# Surrogate-model predictions for real and hypothetical materials

We ran ML-r²SCAN on triclinic Ag6S9Ti4 [P1, triclinic] and found that its G is 20.1 GPa.

When a film of PtCoO2 (0001) on Cu3Sn (100) is calculated with ML-r2SCAN+rVV10 (remark: this method failed a lab check), the work of separation W_sep is 5.01 J/m2.

We ran ML-HSE on tetragonal BaFMgP [P4/nmm, tetragonal] and found that its estimated bandgap is 2.39 eV.

We ran ML-r2SCAN+rVV10 with HSE06 band edges on a TiTe2 (0001)/monoclinic HfO2 (111) Schottky contact (remark: this method failed a lab check) and found that its Schottky barrier height for electrons is 2.99 eV.

When NaAgFe2S4 [P21] is calculated with ML-r²SCAN, the estimated bandgap is 1.02 eV.

When the junction between GaAs1−xSbx (x = 0.75) and InAs1−xPx (x = 0.6875) (substrate: InAs0.025P0.975(110)) is calculated with ML-HSE06+SOC (remark: this method failed a lab check), the hole barrier from the first layer into the second layer is 0.86 eV.

We ran an ML model of a dielectric-dependent hybrid+SOC on the junction between β-Ga2O3 and β-AlInxGa1−xO3 (x = 0.25) (substrate: β-Al0.75In0.5Ga0.75O3(001)) (remark: this method failed a lab check) and found that its electron barrier from the first layer into the second layer is 0.53 eV.

When orthorhombic C2MnN2O8Ti [Pca2_1, orthorhombic] is calculated with ML-r2SCAN and r2SCAN+rVV10, the static k value is 8.4.

When the (130) facet of orthorhombic STe [Cccm, orthorhombic] is calculated with ML-r2SCAN+rVV10, the work function Φ is 4.89 eV.

When a-Hf0.6Y0.4O1.8 on top of 4H-SiC is calculated with ML-r2SCAN with hybrid band edges (remark: a learned potential made the glass; this method failed a lab check), the ΔEc (insulator relative to the semiconductor) is 0.59 eV.

When hexagonal CuNaTe [P6_3/mmc, hexagonal] is calculated with ML-HSE06 with spin-orbit coupling where it matters, averaged at 300 K, the HSE06 mean hole effective mass mh* is 0.314 m_0.

We ran ML-r2SCAN+rVV10 on the (20-1) surface of Tl3Cr2PaSe6 [C2/m] and found that its surface energy per unit area is 0.43 J/m2.